Output of a DFT surrogate for materials that may not exist (not first-principles results).

YRu [C2, monoclinic] was studied in ML-DFT-r2SCAN, where its magnitude of the spin polarisation of the Fermi-level density of states equals 1 %.
Within ML-DFT-r2SCAN, Mn3BeB16 [P2/m] is found to have a magnitude of the spin polarisation of the Fermi-level density of states of 2 %.
Within ML-DFT-r2SCAN, MnPt<sub>4</sub> [Cmmm, orthorhombic] is found to have a magnitude of the spin polarisation of the Fermi-level density of states of 0 %.
Mn<sub>3</sub>NbGa<sub>5</sub>Cu<sub>7</sub> [P4/mmm, tetragonal] was studied in ML-DFT-PBEsol, where its magnitude of the spin polarisation of the Fermi-level density of states equals 2 %.